Surrogate-model predictions

crystal, functional, remark, ideal work of separation (W_sep) [J m⁻²]
Im-3m Ta(100) deposited on P4/nmm BaZrN2(001), ML-predicted r2SCAN+rVV10, this method failed a lab check: work of separation, 1.5
Pm-3m TaIr3(111) deposited on P-6m2 TaN(10-10), ML-predicted r2SCAN+rVV10, -, 3.1